Estimated by a model fitted to DFT

{"compound": "cubic diamond (carbon)", "system": "complex of a substitutional vanadium dopant and a H interstitial", "method": "ML-predicted HSE06 hybrid DFT", "binding energy (positive if they attract) (between neutral defects) [eV]": 1.9}